Rough figures, taken from calculations and perturbed at random

With approximate DFT-HSE06, we obtain for a vanadium-for-silicon substitution in 4H-SiC a transition level above valence band (0/-1) of 2 eV.
With approximate DFT-HSE06, we obtain for Si on Al's site next to a vacancy of N in wurtzite AlN (P63mc) a transition level above valence band (+1/0) of 3.44 eV.
Calculations on an oxygen–oxygen defect pair (OAs–OAs) in cubic AlAs with approximate DFT-HSE06 (remark: the host may rearrange around O_As–O_As(0)) yield a binding energy (positive if they attract) (O_As(0) + O_As(0) → O_As–O_As(0)) of 1.92 eV.
With approximate DFT-HSE06, we obtain for a hafnium–carbon defect pair (HfAl–CO) in α-Al2O3 a transition level above valence band (+2/+1) of 2.52 eV.